Q: What does ML-DFT-r2SCAN give for CaSi on ZnO(0001)?
A: The interface energy is -3.49 J/m².